Estimated by a model fitted to DFT

[ML-predicted r2SCAN+rVV10] Cu₃TaSe₄(110) (P-43m) covered by NbIr(100) (P4/mmm) (remark: this method failed a lab check: work of separation): work of separation = 2.32 J/m²
[ML-predicted r2SCAN+rVV10] CoAl(110) on SiO2(111) (α-cristobalite structure) (remark: this method failed a lab check: a work of adhesion's change between two substrates): work of separation = 1 J/m²
[ML-predicted r2SCAN+rVV10] BaTe₃(001) (P-42₁m) covered by W₂B(211) (I4/mcm) (remark: this method failed a lab check: work of separation): work of separation = 2.24 J/m²
[ML-predicted r2SCAN+rVV10] NbAs(103) (I4₁md) covered by Be(10-10) (P6₃/mmc): work of separation = 2.06 J/m²
[ML-predicted r2SCAN+rVV10] SrH₂(011) (Pnma) covered by In(101) (I4/mmm) (remark: this method failed a lab check: work of separation): work of separation = 0.82 J/m²
[ML-predicted r2SCAN+rVV10] LaRh(010) (Cmcm) covered by Co₂MnGa(110) (Fm-3m): work of separation = 2.58 J/m²
[ML-predicted r2SCAN+rVV10] CdUO₄(010) (Cmmm) covered by V₃Sb(100) (Pm-3n) (remark: this method failed a lab check: work of separation): work of separation = 2.4 J/m²
[ML-predicted r2SCAN+rVV10] Ti₂N(111) (P4₂/mnm) covered by FeNi₃(100) (Pm-3m): work of separation = 4.74 J/m²
[ML-predicted r2SCAN+rVV10] V₃Sn(111) (Pm-3n) covered by Ti₂AlC(0001) (P6₃/mmc): work of separation = 4.04 J/m²
[ML-predicted r2SCAN+rVV10] SrMg₂Sb₂(0001) (P-3m1) covered by TiAl(101) (P4/mmm) (remark: this method failed a lab check: work of separation): work of separation = 1.34 J/m²
[ML-predicted r2SCAN+rVV10] I4/mmm ZrAl3(001) on P-6m2 NbN(10-10): work of separation = 3.48 J/m²
[ML-predicted r2SCAN+rVV10] P63/mmc Lu(0001) on R-3m HgIn(01-12): work of separation = 2.46 J/m²
[ML-predicted r2SCAN+rVV10] BaCeO₃(001) (Pnma) covered by Mo(110) (Im-3m) (remark: this method failed a lab check: work of separation): work of separation = 2.03 J/m²
[ML-predicted r2SCAN+rVV10] Cmcm ZrGe2(010) on I-42d CuInTe2(001) (remark: this method failed a lab check: work of separation): work of separation = 1.63 J/m²
[ML-predicted r2SCAN+rVV10] Fd-3m ZnGa2O4(110) on Pnma SrSnO3(001): work of separation = 2.72 J/m²
[ML-predicted r2SCAN+rVV10] Ti₂AlN(0001) (P6₃/mmc) covered by WC(10-10) (P-6m2): work of separation = 6.49 J/m²
[ML-predicted r2SCAN+rVV10] CaCl₂(100) (Pnnm) covered by W(110) (Im-3m) (remark: this method failed a lab check: work of separation): work of separation = 0.67 J/m²
[ML-predicted r2SCAN+rVV10] NiB(110) (Cmcm) covered by LaCu₂(10-11) (P6/mmm): work of separation = 3.49 J/m²
[ML-predicted r2SCAN+rVV10] CdO(100) (Fm-3m) covered by SrTiN₂(001) (P4/nmm): work of separation = 1.09 J/m²
[ML-predicted r2SCAN+rVV10] GaN(0001)A (P6₃mc) covered by MoS₂(0001) (R3m): work of separation = 0.67 J/m²
[ML-predicted r2SCAN+rVV10] Cmcm TaB(001) on Cmcm InVO4(010) (remark: this method failed a lab check: work of separation): work of separation = 2.66 J/m²
[ML-predicted r2SCAN+rVV10] IrSi(010) (Pnma) covered by Zr₂Se(010) (Pnnm): work of separation = 3.44 J/m²
[ML-predicted r2SCAN+rVV10] CuAu(101) on HfO2(110) (polar orthorhombic hafnia structure) (remark: this method failed a lab check: a work of adhesion's change between two substrates): work of separation = 1.24 J/m²
[ML-predicted r2SCAN+rVV10] MgAu(100) (Pm-3m) covered by HoS(100) (Fm-3m): work of separation = 1.43 J/m²
[ML-predicted r2SCAN+rVV10] R3m NiS(11-20) on P6/mmm ZrB2(10-11): work of separation = 2.54 J/m²
[ML-predicted r2SCAN+rVV10] Im-3m Cr(110) on P-3m1 Ta2C(01-11): work of separation = 4.02 J/m²
[ML-predicted r2SCAN+rVV10] Mg₂GeO₄(110) (Fd-3m) covered by ZrTe₃(001) (P2₁/m) (remark: this method failed a lab check: work of separation): work of separation = 0.41 J/m²
[ML-predicted r2SCAN+rVV10] Al(110) (Fm-3m) covered by ZrTe₃(001) (P2₁/m): work of separation = 0.88 J/m²
[ML-predicted r2SCAN+rVV10] Pm-3m VRh3(100) on P63/mmc ZrNi3(0001): work of separation = 4.67 J/m²
[ML-predicted r2SCAN+rVV10] P63/mmc Pt2Si3(0001) on I4/mmm In(101): work of separation = 1.95 J/m²
[ML-predicted r2SCAN+rVV10] PbCl₂(001) (Pnma) covered by BiO₂(111) (C2/c): work of separation = 0.55 J/m²
[ML-predicted r2SCAN+rVV10] Pm-3m LuPd(110) on P-31m CdAs2O6(10-10) (remark: this method failed a lab check: work of separation): work of separation = 4.44 J/m²